Estimated by a model fitted to DFT

ML-r2SCAN+rVV10 predicts that η′-Cu<sub>6</sub>Sn<sub>5</sub>(100) covered by B2 YAg(110) has a work of separation of 2.37 J/m².
ML-r2SCAN+rVV10 gives Fm-3m Ag(111) on P63/mmc Zn(0001) a work of separation of 1.68 J/m².
ML-r2SCAN+rVV10 predicts that CuAu(101)/PdSi(111) (MnP structure) (remark: this method has passed no lab check, and failed one on pairs that react) has a work of separation of 2.23 J/m².
ML-r2SCAN+rVV10 gives cubic SiC<sub>2</sub>N<sub>4</sub>(110) covered by tetragonal SnO<sub>2</sub>(100) a work of separation of 0.42 J/m².
ML-r2SCAN+rVV10 gives cubic TaIr<sub>3</sub>(111) covered by CaCu5-type ThIr<sub>5</sub>(0001) a work of separation of 5.8 J/m².
ML-r2SCAN+rVV10 predicts that Ru(0001)/KCl(110) (rock salt structure) (remark: this method failed a lab check: a work of adhesion's change between two substrates) has a work of separation of 0.58 J/m².
ML-r2SCAN+rVV10 predicts that P63/mmc NbSe2(0001) on P63/mmc InGaO3(0001) (remark: this method failed a lab check: work of separation) has a work of separation of 0.29 J/m².
ML-r2SCAN+rVV10 predicts that orthorhombic PbZrO<sub>3</sub>(001) covered by CrB-type NiB(010) (remark: this method failed a lab check: work of separation) has a work of separation of 1.71 J/m².
ML-r2SCAN+rVV10 predicts that tetragonal HfH<sub>2</sub>(101) covered by hexagonal LaZn<sub>5</sub>(11-21) has a work of separation of 2 J/m².
ML-r2SCAN+rVV10 predicts that hexagonal WN(0001) covered by cubic VH<sub>2</sub>(111) has a work of separation of 5.18 J/m².
ML-r2SCAN+rVV10 predicts that rhombohedral GeSb<sub>2</sub>Te<sub>4</sub>(0001) covered by tetragonal BaWO<sub>4</sub>(101) has a work of separation of 0.27 J/m².
ML-r2SCAN+rVV10 gives Re(0001)/V-terminated SrVO<sub>3</sub>(001) (cubic perovskite structure) (remark: this method has passed no lab check, and failed one on pairs that react) a work of separation of 1.96 J/m².
ML-r2SCAN+rVV10 gives TiAl(101) on TiSi2(010) (C54 structure) (remark: this method has passed no lab check, and failed one on pairs that react) a work of separation of 3.34 J/m².
ML-r2SCAN+rVV10 gives α-MoB(001) covered by monoclinic NbAs<sub>2</sub>(20-1) a work of separation of 2.41 J/m².
ML-r2SCAN+rVV10 gives P-4m2 AlInAs2(100) [zincblende (110)] on Aea2 Si2CN4(100) a work of separation of 1.16 J/m².
ML-r2SCAN+rVV10 gives Cmcm ZrGe2(010) on Pm-3m LaPb3(100) a work of separation of 2 J/m².
ML-r2SCAN+rVV10 gives cubic GaP(110) covered by hexagonal Ru(0001) (remark: this method failed a lab check: work of separation) a work of separation of 3.03 J/m².
ML-r2SCAN+rVV10 predicts that orthorhombic Cr<sub>3</sub>C<sub>2</sub>(001) covered by hexagonal Zr<sub>5</sub>Al<sub>3</sub>C(10-10) has a work of separation of 3.96 J/m².
ML-r2SCAN+rVV10 gives cubic YbHg(100) covered by hexagonal Ho(10-10) a work of separation of 2.51 J/m².
ML-r2SCAN+rVV10 predicts that cuprite Cu<sub>2</sub>O(111) covered by rock-salt TbTe(100) (remark: this method failed a lab check: work of separation) has a work of separation of 1.77 J/m².
ML-r2SCAN+rVV10 gives cubic TiW(100) [bcc (100)] covered by cubic ZrRh<sub>3</sub>(100) a work of separation of 5.69 J/m².
ML-r2SCAN+rVV10 gives P42/n Ag4SiO4(101) on I222 Ag2BaSnSe4(010) a work of separation of 1.01 J/m².
ML-r2SCAN+rVV10 gives trigonal CaI<sub>2</sub>(0001) covered by CsCl-type YbIn(111) (remark: this method failed a lab check: work of separation) a work of separation of 0.33 J/m².
ML-r2SCAN+rVV10 gives cubic La<sub>2</sub>O<sub>3</sub>(110) covered by tetragonal Cr<sub>5</sub>B<sub>3</sub>(101) (remark: this method failed a lab check: work of separation) a work of separation of 2.07 J/m².
ML-r2SCAN+rVV10 gives enargite-type Cu<sub>3</sub>PSe<sub>4</sub>(010) covered by cubic Nb<sub>3</sub>Pt(111) (remark: this method failed a lab check: work of separation) a work of separation of 3.66 J/m².
ML-r2SCAN+rVV10 predicts that C2/m Hf2Te(001) on Cmc21 Ca3Ti2O7(100) (remark: this method failed a lab check: work of separation) has a work of separation of 1.22 J/m².
ML-r2SCAN+rVV10 predicts that Heusler Co<sub>2</sub>MnGe(110) covered by AlB2-type YSi<sub>2</sub>(11-20) has a work of separation of 2.92 J/m².
ML-r2SCAN+rVV10 gives P42/mnm Ti2N(110) on I4/mmm WSi2(001) a work of separation of 4.38 J/m².
ML-r2SCAN+rVV10 gives SiO<sub>2</sub>(100) [P4<sub>1</sub>2<sub>1</sub>2] covered by tetragonal Sr<sub>2</sub>TiO<sub>4</sub>(110) a work of separation of 2.24 J/m².
ML-r2SCAN+rVV10 gives Pm-3m TmMg(100) on P63/mcm Ta5N6(0001) a work of separation of 3.22 J/m².
ML-r2SCAN+rVV10 predicts that Al(111)/CaWO<sub>4</sub>(001) (scheelite structure) (remark: this method failed a lab check: a work of adhesion's change between two substrates) has a work of separation of 0.49 J/m².
ML-r2SCAN+rVV10 predicts that cubic Cu<sub>3</sub>TaSe<sub>4</sub>(110) covered by orthorhombic Ag<sub>2</sub>SO<sub>4</sub>(011) has a work of separation of 0.9 J/m².